{"compound": "Ba₃AsO₄", "space_group": "C2/m", "method": "ML-r2SCAN+U and HSE06", "refraction index": 2.03}
{"compound": "Ba₂MgCo₂", "space_group": "P4/mbm", "method": "ML-r²SCAN", "interband part of Im ε(ω) at a photon energy of 1 eV": 25.5}